Within an ML model of a dielectric-dependent hybrid+SOC, the junction between PbHfO₃ and PbTiO₃, pseudomorphic on K₀.₅Na₀.₅Nb₀.₅Sb₀.₅O₃(001) (remark: this method failed a lab check) is found to have an electron barrier from the first layer into the second of -0.37 eV.